{"formula": "triclinic CuC₃N₇H₄", "sg": "#2", "case": "(001) surface plane", "xc": "ML-RPBE", "adsorption energy of H by RPBE [eV]": 0.2}